Calculated results with some random noise added

{"compound": "CuAu-I ordered InGaAs2", "space_group": "P-4m2", "system": "Te on As's site next to interstitial H, an ordered alloy", "method": "approximate hybrid DFT (HSE06)", "binding energy for Te_{As}^{•} + H_{i}^{•} -> (Te_{As}-H_{i})^{••} (positive means attraction) [eV]": -0.53}
{"compound": "corundum (alumina)", "system": "pair made of Ge incorporated on the Al sublattice and Mg incorporated on the Al sublattice", "method": "approximate hybrid DFT (HSE06)", "binding energy for neutral defects (positive means attraction) [eV]": 5.03}
{"compound": "diamond cubic silicon", "system": "pair made of Ge at a substitutional site and Sb at a substitutional site", "method": "approximate hybrid DFT (HSE06)", "binding energy for p-type limit, EF = Ev (positive means attraction) [eV]": 0.28}
{"compound": "bixbyite scandium oxide", "system": "pair made of Si incorporated on the Sc sublattice and an O-site vacancy", "method": "approximate hybrid DFT (HSE06)", "binding energy for Si_{Sc}^{•} + V_{O}^{••} -> (Si_{Sc}-V_{O})^{•••} (positive means attraction) [eV]": 0.38}
{"compound": "zinc blende aluminum arsenide", "space_group": "F-43m", "system": "pair made of O incorporated on the As sublattice and Si incorporated on the Al sublattice", "method": "approximate hybrid DFT (HSE06)", "binding energy for neutral defects (positive means attraction) [eV]": 1.73}
{"compound": "low quartz (silica)", "system": "pair made of Al incorporated on the Si sublattice and an interstitial Li atom", "method": "approximate hybrid DFT (HSE06)", "binding energy for Al_{Si}^{×} + Li_{i}^{•} -> (Al_{Si}-Li_{i})^{•} (positive means attraction) [eV]": 0.52}
{"compound": "fluorite calcium fluoride", "system": "pair made of O incorporated on the F sublattice and Y incorporated on the Ca sublattice", "method": "approximate hybrid DFT (HSE06)", "remark": "the host may rearrange around O_F–Y_Ca(+2); the host may rearrange around O_F(+1)", "binding energy for O_{F}^{•} + Y_{Ca}^{•} -> (O_{F}-Y_{Ca})^{••} (positive means attraction) [eV]": -0.5}
{"compound": "monoclinic ordered Hf0.5Zr0.5O2", "space_group": "Pc", "system": "pair made of C incorporated on the O sublattice and Ti incorporated on the Hf sublattice, chemically ordered alloy", "method": "approximate hybrid DFT (HSE06)", "remark": "the host may rearrange around C_O(+4)", "binding energy for EF = Ev + Eg/2 (positive means attraction) [eV]": 1.59}
{"compound": "alpha-quartz GeO2", "space_group": "P3121", "system": "P on Ge's site next to a vacancy of Ge", "method": "approximate hybrid DFT (HSE06)", "remark": "the host may rearrange around P_Ge–v_Ge(0); P_Ge–v_Ge can rearrange into a lower defect; v_Ge can rearrange into a lower defect", "binding energy for neutral defects (positive means attraction) [eV]": 3.36}
{"compound": "zincite (zinc oxide)", "system": "pair made of Mg incorporated on the Zn sublattice and a Zn-site vacancy", "method": "approximate hybrid DFT (HSE06)", "binding energy for Mg_{Zn}^{×} + V_{Zn}′′ -> (Mg_{Zn}-V_{Zn})′′ (positive means attraction) [eV]": -0.07}
{"compound": "2H-aluminum nitride", "system": "pair made of O incorporated on the N sublattice and Si incorporated on the Al sublattice", "method": "approximate hybrid DFT (HSE06)", "binding energy for neutral defects (positive means attraction) [eV]": 2.31}
{"compound": "wurtzite GaN", "space_group": "P63mc", "system": "B on Ga's site next to C on Ga's site", "method": "approximate hybrid DFT (HSE06)", "binding energy for B_{Ga}^{×} + C_{Ga}^{••} -> (B_{Ga}-C_{Ga})^{••} (positive means attraction) [eV]": 1.62}
{"compound": "monoclinic hafnium oxide", "space_group": "P21/c", "system": "pair made of C incorporated on the O sublattice and Mg incorporated on the Hf sublattice", "method": "approximate hybrid DFT (HSE06)", "remark": "the host may rearrange around C_O–Mg_Hf(+4); C_O–Mg_Hf(+4) may not be converged; the host may rearrange around C_O(+6); C_O(+6) may not be converged", "binding energy for C_{O}^{••••••} + Mg_{Hf}′′ -> (C_{O}-Mg_{Hf})^{••••} (positive means attraction) [eV]": 3.9}
{"compound": "tetragonal strontium titanate", "space_group": "I4/mcm", "system": "pair made of a Sr-site vacancy and an interstitial H atom", "method": "approximate hybrid DFT (HSE06)", "remark": "sensitive to the host's soft mode; the perfect host can distort, which the reference lacks; the host may rearrange around v_Sr(0)", "binding energy for neutral defects (positive means attraction) [eV]": 3.58}
{"compound": "zinc blende cadmium telluride", "space_group": "F-43m", "system": "pair made of Cl incorporated on the Te sublattice and In incorporated on the Cd sublattice", "method": "approximate hybrid DFT (HSE06)", "binding energy for Cl_{Te}^{•} + In_{Cd}^{•} -> (Cl_{Te}-In_{Cd})^{••} (positive means attraction) [eV]": -0.32}
{"compound": "monoclinic zirconia", "system": "pair made of Ge incorporated on the Zr sublattice and La incorporated on the Zr sublattice", "method": "approximate hybrid DFT (HSE06)", "binding energy for EF = Ev + Eg/2 (positive means attraction) [eV]": 0.83}
{"compound": "zinc blende indium phosphide", "system": "pair made of Cd incorporated on the In sublattice and a P-on-In antisite defect", "method": "approximate hybrid DFT (HSE06)", "binding energy for neutral defects (positive means attraction) [eV]": 1.5}
{"compound": "zinc blende boron nitride", "system": "pair made of Be incorporated on the B sublattice and Mg incorporated on the B sublattice", "method": "approximate hybrid DFT (HSE06)", "binding energy for EF = Ev + Eg/2 (positive means attraction) [eV]": -1.07}
{"compound": "monoclinic IGZO", "space_group": "P2/m", "system": "pair made of Si incorporated on the Ga sublattice and a Zn-site vacancy, chemically ordered alloy", "method": "approximate hybrid DFT (HSE06)", "remark": "the host may rearrange around v_Zn(0)", "binding energy for neutral defects (positive means attraction) [eV]": 2.72}
{"compound": "alpha-tin monoxide", "space_group": "P4/nmm", "system": "pair made of F incorporated on the O sublattice and Na incorporated on the Sn sublattice", "method": "approximate hybrid DFT (HSE06)", "binding energy for F_{O}^{•} + Na_{Sn}′ -> (F_{O}-Na_{Sn})^{×} (positive means attraction) [eV]": 0.83}
{"compound": "hexagonal La2O3", "space_group": "P-3m1", "system": "F on O's site next to interstitial O", "method": "approximate hybrid DFT (HSE06)", "remark": "the host may rearrange around F_O–O_i(+2)", "binding energy for F_{O}^{•} + O_{i}^{•} -> (F_{O}-O_{i})^{••} (positive means attraction) [eV]": -0.14}
{"compound": "zinc blende Si0.5Ge0.5", "space_group": "F-43m", "system": "pair made of a Si-site vacancy and an interstitial F atom, chemically ordered alloy", "method": "approximate hybrid DFT (HSE06)", "remark": "v_Si–F_i(0) can rearrange into a lower defect; F_i(+1) can rearrange into a lower defect; F_i can rearrange into a lower defect", "binding energy for V_{Si}′ + F_{i}^{•} -> (V_{Si}-F_{i})^{×} (positive means attraction) [eV]": 1.82}
{"compound": "sinoite (disilicon dinitride oxide)", "system": "pair made of F incorporated on the O sublattice and an O-site vacancy", "method": "approximate hybrid DFT (HSE06)", "binding energy for F_{O}^{•} + V_{O}^{×} -> (F_{O}-V_{O})^{•} (positive means attraction) [eV]": 0.35}
{"compound": "β-silicon nitride", "system": "pair made of C incorporated on the N sublattice and C incorporated on the N sublattice", "method": "approximate hybrid DFT (HSE06)", "binding energy for neutral defects (positive means attraction) [eV]": 2}